1. P-3m1 MgBr2(0001) on R-3m Sr2NBr(0001), fit 2: ML-r2SCAN+rVV10 with HSE06 band edges valence band discontinuity ΔE_v (positive if higher in the film) -2.18 eV
2. trigonal La2O3 (0001)/rhombohedral CuGaO2 (01-12) heterojunction: ML-r2SCAN+rVV10 with HSE06 band edges valence band discontinuity ΔE_v (positive if higher in the film) -1.53 eV
3. cubic LiBr (110)/α-ThSiO4 (100) heterojunction: ML-r2SCAN+rVV10 with HSE06 band edges valence band discontinuity ΔE_v (positive if higher in the film) 1.22 eV
4. tetragonal ZnSnAs2 (110)/tetragonal CuGaSe2 (110) heterojunction: ML-r2SCAN+rVV10 with HSE06 band edges valence band discontinuity ΔE_v (positive if higher in the film) 0.34 eV
5. rhombohedral KTbS2 (10-14)/α-Ge3N4 (10-10) heterojunction: ML-r2SCAN+rVV10 with HSE06 band edges (remark: 4f levels left out) valence band discontinuity ΔE_v (positive if higher in the film) 0.21 eV
6. zinc-blende AlSb (111)B/trigonal Ge2Sb2Te5 (0001) heterojunction, coincidence cell 2: ML-r2SCAN+rVV10 with HSE06 band edges valence band discontinuity ΔE_v (positive if higher in the film) 0.26 eV
7. Cmc21 SrBi2Ta2O9(100) on I4/mmm Sr4As2O(001): ML-r2SCAN+rVV10 with HSE06 band edges valence band discontinuity ΔE_v (positive if higher in the film) -2.64 eV
8. cubic Mg2Sn (111)/trirutile ZnSb2O6 (100) heterojunction, coincidence cell 2: ML-r2SCAN+rVV10 with HSE06 band edges valence band discontinuity ΔE_v (positive if higher in the film) 3.38 eV
9. rhombohedral KPrO2 (10-14)/monoclinic HfSe3 (001) heterojunction: ML-r2SCAN+rVV10 with HSE06 band edges (remark: 4f levels left out) valence band discontinuity ΔE_v (positive if higher in the film) -0.21 eV
10. rock-salt TmN (100)/tetragonal SnO2 (101) heterojunction, coincidence cell 3: ML-r2SCAN+rVV10 with HSE06 band edges (remark: 4f levels left out) valence band discontinuity ΔE_v (positive if higher in the film) 2.73 eV
11. P-4m2 InGaSb2(112) [zincblende (110)] on Pnma CaZrO3(010): ML-r2SCAN+rVV10 with HSE06 band edges valence band discontinuity ΔE_v (positive if higher in the film) 3.61 eV
12. rhombohedral BiFeO3 (11-20)/hexagonal CdSe (0001)A heterojunction: ML-r2SCAN+rVV10 with HSE06 band edges valence band discontinuity ΔE_v (positive if higher in the film) -1.12 eV
13. rhombohedral RbPrSe2 (0001)/hexagonal Na3P (0001) heterojunction: ML-r2SCAN+rVV10 with HSE06 band edges (remark: 4f levels left out) valence band discontinuity ΔE_v (positive if higher in the film) -1.26 eV
14. rhombohedral RbPrSe2 (0001)/cubic ZnS (111)B heterojunction, coincidence cell 2: ML-r2SCAN+rVV10 with HSE06 band edges (remark: 4f levels left out) valence band discontinuity ΔE_v (positive if higher in the film) 0.47 eV
15. R-3 CaSnF6(01-12) on C2/m Zn2V2O7(111): ML-r2SCAN+rVV10 with HSE06 band edges valence band discontinuity ΔE_v (positive if higher in the film) -2.94 eV
16. P2/c ScNbO4(11-1) on Fm-3m Cs2SnCl6(111): ML-r2SCAN+rVV10 with HSE06 band edges valence band discontinuity ΔE_v (positive if higher in the film) 0.32 eV
17. cubic K2SiF6 (111)/rhombohedral Ga2O3 (0001) heterojunction: ML-r2SCAN+rVV10 with HSE06 band edges valence band discontinuity ΔE_v (positive if higher in the film) -3.18 eV
18. orthorhombic SrCO3 (100)/cubic CaO (100) heterojunction: ML-r2SCAN+rVV10 with HSE06 band edges valence band discontinuity ΔE_v (positive if higher in the film) -1.62 eV
19. tetragonal BaO2 (001)/tetragonal Pr2O2Te (101) heterojunction: ML-r2SCAN+rVV10 with HSE06 band edges (remark: 4f levels left out) valence band discontinuity ΔE_v (positive if higher in the film) -2.03 eV
20. cubic NaCl (100)/tetragonal Rb2CaH4 (001) heterojunction: ML-r2SCAN+rVV10 with HSE06 band edges valence band discontinuity ΔE_v (positive if higher in the film) -1.79 eV
21. cubic GaSb (111)A/rhombohedral ScCl3 (0001) heterojunction: ML-r2SCAN+rVV10 with HSE06 band edges valence band discontinuity ΔE_v (positive if higher in the film) 4.37 eV
22. Pnma NdGaO3(110) on Pnnm FeP2(010): ML-r2SCAN+rVV10 with HSE06 band edges (remark: 4f levels left out) valence band discontinuity ΔE_v (positive if higher in the film) -2.38 eV
23. zircon-type GdVO4 (110)/rhombohedral KLuS2 (0001) heterojunction: ML-r2SCAN+rVV10 with HSE06 band edges (remark: 4f levels left out) valence band discontinuity ΔE_v (positive if higher in the film) -3.92 eV
24. cubic CdS (100)/SiC (110) [F-43m] heterojunction: ML-r2SCAN+rVV10 with HSE06 band edges valence band discontinuity ΔE_v (positive if higher in the film) -0.12 eV